{"compound": "In0.125Ga0.875As/Al0.9375Ga0.0625As on Al0.0625Ga0.9375As(110)", "method": "ML-HSE06 + SOC", "remark": "this method failed a lab check", "conduction band offset E_c(Al0.9375Ga0.0625As) − E_c(In0.125Ga0.875As) [eV]": 0.24}
{"compound": "ML MoSe2 covered by amorphous Sn0.8Y0.2O1.38N0.35", "method": "ML-r²SCAN with hybrid band edges", "remark": "a learned potential made the glass; this method failed a lab check", "conduction band offset (CBO, Sn0.8Y0.2O1.38N0.35 relative to MoSe2) [eV]": -0.48}
{"compound": "orthorhombic ScSbO4", "space_group": "Pnc2, No. 30", "method": "ML-r²SCAN, quasi-harmonic to first order", "direction-averaged linear expansion coefficient α_L(300 K) computed with the r2SCAN functional [×10⁻⁶ K⁻¹]": 4.2}
{"compound": "trigonal SiVIrO6", "space_group": "P-31c, No. 163", "method": "ML-r2SCAN meta-GGA", "modulus of elasticity in shear [GPa]": 140}
{"compound": "orthorhombic WB", "space_group": "Pnma, No. 62", "method": "ML-r2SCAN meta-GGA", "predicted energy gap [eV]": 0.00}
{"compound": "amorphous Si62Ni16B14Nb8 oxynitride with 20% N", "method": "ML-r²SCAN+rVV10", "remark": "a learned potential made the glass", "gravimetric density [g/cm3]": 2.86}
{"compound": "Rb2Pd(IO3)6", "space_group": "R-3", "method": "ML-r2SCAN meta-GGA", "modulus of elasticity in shear [GPa]": 19.7}
{"compound": "trigonal Ba2Ge3O8", "space_group": "P-3, No. 147", "method": "ML-r²SCAN and r²SCAN+rVV10", "electronic part of the relative permittivity (ε_el)": 3.08}
{"compound": "amorphous 58SiO2·35HfO2·7ZrO2", "method": "ML-r²SCAN with HSE06's shift", "remark": "a learned potential made the glass; this method failed a lab check", "predicted Tauc bandgap E_g [eV]": 5.92}
{"compound": "ML ZrS3/NiSi2(110)", "method": "ML-r²SCAN+rVV10", "W_ad (unrelaxed) [J m-2]": 0.43}
{"compound": "fcc Pt(111)/olivine-type Ca2GeO4(100)", "method": "ML-r²SCAN+rVV10 with HSE06 band edges", "remark": "this method failed a lab check", "n-type barrier height [eV]": 2.59}
{"compound": "(110)-oriented orthorhombic AlSc3Te6 surface", "space_group": "Cmc2_1, No. 36", "system": "from the bulk band edges", "method": "ML-HSE06 hybrid DFT", "ionization potential [eV]": 5.47}